Crystal  Symmetry  Functional  Remark  Result
LuRh₂ (110)/AlGaN₂ (100) [wurtzite (11-20)] interface  -  ML-r²SCAN+rVV10 with HSE06 band edges  this method failed a lab check  electron injection barrier 2.04 eV
amorphous P₂O₅-doped BaO (8.7 mol% P₂O₅)  -  ML-r²SCAN with HSE06's shift  a learned potential made the glass; this method failed a lab check  predicted Tauc band gap 4.00 eV
V(CO₃)₂  #122  ML-r²SCAN+U  -  formation enthalpy -1.71 eV atom⁻¹
Ce3Ir3O11  Pn-3  ML-r²SCAN  without LO-TO splitting  highest Γ-point phonon frequency 651 cm⁻¹